Approximate values from a learned model for known or invented materials (not calculations).

formula & space group & functional & absorption cross section per unit volume of a small sphere in water from 400 to 700 nm [μm²/μm³] \\
\hline
SnLaScC & P6$_3$mc, hexagonal & ML-r2SCAN meta-GGA & 18.5 \\
Au$_3$AgNi$_2$Zn$_{10}$Sr$_{10}$ & P2$_1$/m, monoclinic & ML-r2SCAN meta-GGA & 30.3 \\
AgGeTe$_4$ & C2/m, monoclinic & ML-r2SCAN+rVV10 & 13.2 \\
SrBa2Al2Sc2 & R-3m & ML-r2SCAN meta-GGA & 25.2 \\
TbAsS & R3 & ML-r2SCAN meta-GGA & 15.2 \\
Zr$_2$Hf & P6$_3$/mmc, hexagonal & ML-r2SCAN meta-GGA & 11.8 \\
AuNi$_2$Rh & P4/mmm, tetragonal & ML-r2SCAN meta-GGA & 13.8 \\
Fe$_{20}$VNb$_9$Si$_{16}$ & P-4m2, tetragonal & ML-r2SCAN meta-GGA & 9.2 \\
PtCa2 & P4/mmm & ML-r2SCAN meta-GGA & 42.7 \\
BiGa$_5$Mg & P4/mmm, tetragonal & ML-r2SCAN meta-GGA & 5.28 \\
Ga$_2$Cu$_4$Sc & C222, orthorhombic & ML-r2SCAN meta-GGA & 17.9 \\
In$_4$Pd$_2$Sc$_5$ & Im-3, cubic & ML-r2SCAN meta-GGA & 17.7 \\
SeScIn$_2$ & P4/mmm, tetragonal & ML-r2SCAN meta-GGA & 18.1 \\
PtIn3 & P4/n & ML-r2SCAN meta-GGA & 11.4 \\
Mn15Al3Ga2B5 & P63/mmc & ML-r2SCAN meta-GGA & 15.1 \\
Tb$_3$Si$_2$SnS$_3$ & Pnma, orthorhombic & ML-r2SCAN meta-GGA & 14.9 \\
B2 ThAs & - & ML-r2SCAN meta-GGA & 8.70 \\
TaCr$_{15}$ & Cmmm, orthorhombic & ML-r2SCAN meta-GGA & 7.47 \\
Nb$_2$Eu$_2$O$_7$ & Cmcm, orthorhombic & ML-r2SCAN meta-GGA & 3.94 \\
Zn$_2$In$_5$Hf$_4$ & P2/m, monoclinic & ML-r2SCAN meta-GGA & 11.9 \\
Co$_2$MgY$_5$ & P-1, triclinic & ML-r2SCAN meta-GGA & 18.8 \\
MgTi$_3$CdSiRh$_3$ & I-4m2, tetragonal & ML-r2SCAN meta-GGA & 10.8 \\
Ni$_7$MgSe$_2$ & Amm2, orthorhombic & ML-r2SCAN meta-GGA & 19.1 \\
Pt$_5$Sc$_2$Si & Pbam, orthorhombic & ML-r2SCAN meta-GGA & 10.9 \\
Fe$_5$B$_2$N & I4/mcm, tetragonal & ML-r2SCAN meta-GGA & 15.6 \\
CaLaTa2Ag4 & R-3m & ML-r2SCAN meta-GGA & 21.7 \\
PdIr$_{10}$NiV$_4$ & I-4m2, tetragonal & ML-r2SCAN meta-GGA & 6.49 \\
Ag2Pd7Pb2Au2 & P-62m & ML-r2SCAN meta-GGA & 18.6 \\
Sn$_{12}$Co$_3$GaBa$_{16}$ & Amm2, orthorhombic & ML-r2SCAN meta-GGA & 16.6 \\
Co7Ga2Sn & I4/mmm & ML-r2SCAN meta-GGA & 18.3 \\
SnGaZn$_2$Y & Imm2, orthorhombic & ML-r2SCAN meta-GGA & 10.7 \\
LiIr2Si2 & I4/mmm & ML-r2SCAN meta-GGA & 17.0 \\